Estimates, from a fitted model

Columns: ML-estimated band gap [electron volts]; ML-estimated room-temperature thermal conductivity [W/(m K)]; ML-estimated Debye temperature θ_D [K]
Ir6As32S21 | 1.23 3.97 293
Ag1.4Li0.6Te | 0.80 0.354 151
Mn1.9Zn0.1GeO4 | 3.70 3.70 475
Rb3Bi0.5Ce1.5Br9 | 2.82 0.475 135
Al0.12Ga0.88As | 1.55 12.0 342
KTaCu2O4 | 2.75 1.37 285
KAu(ClO3)4 | 3.14 1.40 204
EuMg16PbSe16S3 | 2.63 1.26 292
K5HfP3S12 | 2.78 0.83 211
NaC(IO3)4 | 4.07 1.01 232
NaSbHg3O6 | 2.39 1.49 221
GdAgTe2 | 1.10 0.88 178
InCuSiSe4 | 1.95 1.62 226
K2NiC4N4 | 3.42 2.21 241
Rb2CrSe4 | 1.18 0.81 142
C2/c Rb2Ga3CuSe6 | 1.74 0.87 196